Estimates, from a fitted model

Columns: ML-estimated bandgap [electronvolts]; ML-estimated Debye temperature [kelvin]; ML-estimated heat of formation [eV/atom]; ML-estimated melting temperature [kelvins]
Zn0.8Ba0.2S = 3.30 305 -1.30 1578
SnSb0.9Bi1.1Te4 = 0.22 160 -0.25 860
CuCSNI0.008Br0.002 = 3.85 260 0.16 764
KLaSiS4 = 3.86 241 -1.71 1355
Cs2AgSb(ClF2)2 = 3.54 173 -2.12 745
C3Al3.88Sn0.12 = 2.18 764 -0.28 2091
Na2GeTeSe6 = 1.78 175 -0.52 710
F8Bi4Ag2O = 2.98 191 -1.75 864
CuIn0.9Al0.1Se2 [No. 122] = 1.10 226 -0.55 1217
K3In2Br9 = 3.54 132 -1.48 668
Cd2As4OsC4O16 = 3.58 264 -1.36 847
TlSn2N3 = 1.30 318 0.10 1215
Rb2PtBr6 = 1.81 124 -1.19 797
Tl2SBr6 = 2.16 121 -0.49 629
Ba2SrTe0.95Ru0.05O6 = 2.67 352 -2.60 2239
SrZr0.06Ti0.94O3 = 3.22 512 -3.48 2233
FeSn2Tb0.29C5.71O6 = 3.06 263 -0.84 894
TlCr6S8 = 0.97 317 -0.86 1551
BaO1.2S1.8Ti = 1.15 306 -2.53 1555
AgGa2SbTe2 = 0.74 204 -0.28 926
Ca10Si16(B2O17)3 = 7.82 649 -3.23 1676
Al2Ag1.94Na0.06Bi2S3Cl8 = 2.19 175 -1.08 672
NbPO = 1.05 516 -1.74 1823
columbite-type Ta2CdO6 = 4.09 390 -2.75 1874
Si2C6N6O7 = 6.41 280 -0.81 517
AgGa0.3In0.7Se2 = 1.42 177 -0.48 1131
Sr0.92Ba0.08Cu2O2 = 3.27 285 -1.58 1533
NaLiS = 4.03 445 -1.41 1268
Rb2ZnBi2Se5 = 1.26 159 -0.78 1014
LiNb3Se2O12 = 3.60 372 -2.15 1200
Cu2ZnSn0.52Si0.48S4 = 1.99 328 -0.64 1308
Sn6H4O7Sr0.85Ba0.15 = 2.17 240 -1.33 810